Approximate values: calculated results with some random noise added.

The approximate hybrid DFT (HSE06) prediction for the ΔE_seg (Al0.25Ga0.75N bulk → interface) of the copper interstitial at the interface between Al0.25Ga0.75N and the GaN(0001) substrate (2.85 × 10¹⁴ atoms per square centimeter) is -0.1 eV.
For the ΔE_seg (GaN bulk → interface) of interfacial N-site P in the AlN/GaN(0001) heterostructure (0.71 × 10¹⁴ atoms per square centimeter), approximate DFT (r2SCAN) yields 0.02 eV.
Density functional theory with approximate hybrid DFT (HSE06) puts the interfacial segregation energy (Si bulk reference) for the Si0.5Ge0.5/Si(001) interface containing H interstitials (1.69 × 10¹⁴ atoms per square centimeter) (remark: the alloy is an ordered stand-in) at about 0.0 eV.
With exchange and correlation described by approximate hybrid DFT (HSE06), the ΔE_seg (In0.5Al0.5As bulk → interface) for B replacing Al, Ga or In at the interface of In0.5Al0.5As grown on (001) In0.5Ga0.5As (1.44 × 10¹⁴ atoms per square centimeter) is -0.18 eV.
Note that the approximate DFT (r2SCAN) ΔE_seg (InP bulk → interface) for the copper interstitial at the interface between In0.5Al0.5As and the InP(001) substrate (1.43 × 10¹⁴ atoms per square centimeter) is 0.0 eV.
In approximate DFT (r2SCAN), the ΔE_seg (Si0.75Ge0.25 bulk → interface) associated with Al in place of Ge or Si at the interface of Si on Si0.75Ge0.25(001) (0.83×10¹⁴ per cm²) (remark: the alloy is an ordered stand-in) is 0.1 eV.
Estimated ΔE_seg (In0.5Al0.5As bulk → interface) for Cu as an interstitial at the interface of In0.5Al0.5As on In0.5Ga0.5As(001) (1.44×10¹⁴ per cm²) (approximate hybrid DFT (HSE06)): about -0.01 eV.
Based on approximate hybrid DFT (HSE06), the ΔE_seg (GaN bulk → interface) for Sc in place of Ga or In at the interface of In0.25Ga0.75N on GaN(0001) (2.85×10¹⁴ per cm²) (remark: a nearly equal site gives another shift) is estimated at 0.01 eV.
Approximate hybrid DFT (HSE06) predicts the ΔE_seg (AlAs bulk → interface) for In incorporated on Al or Ga sites at the AlAs/GaAs(001) heterojunction interface (1.56 × 10¹⁴ atoms per square centimeter) to be about 0.1 eV.
Question: For Bi in place of As or P at the interface of In0.5Ga0.5P on GaAs(001) (1.56×10¹⁴ per cm²), what is the ΔE_seg (In0.5Ga0.5P bulk → interface) in approximate hybrid DFT (HSE06)? Answer: about -0.13 eV.
The approximate DFT (r2SCAN) result for the ΔE_seg (GaN bulk → interface) of H as an interstitial at the interface of In0.25Ga0.75N on GaN(0001) (2.85×10¹⁴ per cm²) is -0.56 eV.
Using approximate hybrid DFT (HSE06), we find that the ΔE_seg (GaAs bulk → interface) for B incorporated on Ga or In sites at the In0.5Ga0.5P/GaAs(001) heterojunction interface (1.56 × 10¹⁴ atoms per square centimeter) is about -0.15 eV.
For the interfacial segregation energy (Si bulk reference) for Pb in place of Ge or Si at the interface of Ge on Si(110) (1.59×10¹⁴ per cm²), the approximate DFT (r2SCAN) value is about 0.0 eV.
The value we adopt for the approximate hybrid DFT (HSE06) interfacial segregation energy (Ge bulk reference) of substitutional Pb on the Ge site at the GaAs/Ge(001) interface (1.55 × 10¹⁴ atoms per square centimeter) is -0.21 eV.
The approximate DFT (r2SCAN) prediction for the interfacial segregation energy (Si bulk reference) of P in place of Ge or Si at the interface of Ge on Si(001) (1.69×10¹⁴ per cm²) is about 0.07 eV.
What does approximate DFT (r2SCAN) give for the interfacial segregation energy (Ge bulk reference) of O as an interstitial at the interface of Ge on Si(110) (1.59×10¹⁴ per cm²)? about -1.6 eV.
